Estimates, from a fitted model

# ML-estimated specific electrical resistance [μΩ·cm]; ML-estimated Debye θ [kelvins]; ML-estimated elastic modulus [GPa]
VNi2Te4 = 144, 187, 54
V5SiNi2 = 222, 501, 254
Ho6Co16Si7 = 65, 402, 215
Sn0.8Si0.2 = 34.3, 232, 66
B2CCeCr2 = 72, 559, 297
K2Tb6Zr12O5 = 92, 284, 118
Ga7W3 = 105, 336, 201
Sc2In19Fe6 = 62, 252, 107
Li2MgIn = 10.9, 302, 49.4
PrCuAsS = 110, 299, 110
LaP2Pt2 = 63, 275, 162
Pb7Os3 = 171, 156, 78
Zr0.2Hf0.8 = 39.0, 230, 128
Ge2Te = 77, 218, 49.5
H3AlHf2 = 47.9, 396, 179
PrZr2Ru2 = 35.8, 234, 101
HfC0.909O0.058 = 34.4, 556, 447
Zr4C3 = 43.9, 543, 274
CuFe2S4 = 695, 341, 89
Cu0.04Ir0.15Pd0.85Te2 (P-3m1, no. 164) = 61, 206, 73
Nd3Co2Si2Ru3 = 136, 249, 106
TaTi = 60, 188, 83
La3HfSc3Sb3As2 = 116, 261, 105
Ag2.1Ga0.9 = 13.0, 239, 86
SmPd2Se2 = 90, 216, 78
Lu3Fe29Si4O10 = 183, 409, 195
SrCuPd = 13.5, 231, 76
LiZrInC = 31.0, 392, 146
AlHfMgC = 32.1, 439, 197
Tl9YCo2 = 56, 130, 46.8
Co0.98Cu0.02 = 5.9, 454, 205
Ca4N = 13.4, 265, 28.3